Machine-learning estimates, not calculations

Compound	Functional	Remark	Work of separation [J/m²]
R-3 ZnTiO3(0001) with a Pnma ScAlO3(110) overlayer	ML-estimated r2SCAN+rVV10	-	1.77
I4/mcm W2B(001) with an Im-3m Ta(111) overlayer	ML-estimated r2SCAN+rVV10	-	5.47
R-3m Al4C3(0001) with an I-42d ZnSnAs2(101) overlayer	ML-estimated r2SCAN+rVV10	-	0.47
R-3m MgCN2(01-12) on R-3m NaHF2(01-12)	ML-estimated r2SCAN+rVV10	-	0.92
Pm-3m VTc(111) with a P42/mnm TaO2(100) overlayer	ML-estimated r2SCAN+rVV10	-	2.55
P63/mmc Ta2AlC(0001) with a P63/mmc Ti(10-11) overlayer	ML-estimated r2SCAN+rVV10	-	5.07
Pm-3m SrZrO3(100) with a P63/mmc C(0001) overlayer	ML-estimated r2SCAN+rVV10	this method failed a lab check: work of separation	0.47
Fm-3m Ir(111) with a Pm-3n Nb3Au(110) overlayer	ML-estimated r2SCAN+rVV10	-	5.87
Pmn21 AgCu2PS4(010) with a Pbam Y4C5(100) overlayer	ML-estimated r2SCAN+rVV10	this method failed a lab check: work of separation	1.67
Pm-3m TiRu(111) with a Pmmn Cu3Ge(001) overlayer	ML-estimated r2SCAN+rVV10	-	3.88
F-43m BAs(110) with a P6/mmm YbSi2(11-21) overlayer	ML-estimated r2SCAN+rVV10	this method failed a lab check: work of separation	1.95
P4/nmm ZrS(001) on P-43m Cu3TaS4(100)	ML-estimated r2SCAN+rVV10	this method failed a lab check: work of separation	0.71
F-43m VFeSb(110) on P42/mnm Bi2MgO6(110)	ML-estimated r2SCAN+rVV10	-	4.8
Fm-3m Ag(100) on I-4 Cu2ZnGeTe4(001)	ML-estimated r2SCAN+rVV10	this method failed a lab check: work of separation	1.32
P63/mmc Cr2AlC(0001) on C2/c Nb2O5(100)	ML-estimated r2SCAN+rVV10	this method failed a lab check: work of separation	2.64
Fm-3m KBr(110) with a Pmmn Ag3Sn(100) overlayer	ML-estimated r2SCAN+rVV10	this method failed a lab check: work of separation	0.34
Pm-3n Cr3Si(110) with a C2 Ni5Ge3(100) overlayer	ML-estimated r2SCAN+rVV10	-	5.41
C2/m As2Te3(001) with a Pm-3m SrTl(100) overlayer	ML-estimated r2SCAN+rVV10	this method failed a lab check: work of separation	1.73
F-43m AlP(110) with a Fd-3m MgAl2O4(110) overlayer	ML-estimated r2SCAN+rVV10	-	1.65
Pm-3m ScRh3(110) on R-3m Ti5Al2C3(0001)	ML-estimated r2SCAN+rVV10	-	5.25
Fm-3m Al(111) on Fm-3m ScSe(100)	ML-estimated r2SCAN+rVV10	-	1.1
Pbcn MgNb2O6(100) with a Pnma LaBO3(011) overlayer	ML-estimated r2SCAN+rVV10	-	2.43
P-62m CaAgP(10-10) with a C2/m BiSe2(10-1) overlayer	ML-estimated r2SCAN+rVV10	-	1.77
P63/mmc NiSb(10-10) with a P63/mmc Pt2B(0001) overlayer	ML-estimated r2SCAN+rVV10	-	2.34
P42/mnm MnO2(100) with an I4/mcm SrS2(112) overlayer	ML-estimated r2SCAN+rVV10	-	1.22
Fm-3m Al(111) with an Im-3m Li(110) overlayer	ML-estimated r2SCAN+rVV10	-	1.47
P213 RhSi(111) on P-6m2 MoP(0001)	ML-estimated r2SCAN+rVV10	-	4.95
I4/mcm V5Si3(101) with a P63/mmc Mg(10-10) overlayer	ML-estimated r2SCAN+rVV10	-	2.38
P-62m Pd2Si(0001) on P4/nmm CuMnAs(100)	ML-estimated r2SCAN+rVV10	-	2.64
Fm-3m Ni(111) with a Fm-3m PtSn2(110) overlayer	ML-estimated r2SCAN+rVV10	-	2.81
P63/mmc NiSb(10-11) with a Fm-3m Al(111) overlayer	ML-estimated r2SCAN+rVV10	-	2.45
Fd-3m LaRu2(110) with a P21/m ZrTe3(10-1) overlayer	ML-estimated r2SCAN+rVV10	-	2.45